Neural-network predictions for materials that may not exist:

Ti4Nb2N5 (C2/m) | ML-DFT-PBEsol | predicted band gap 0.00 eV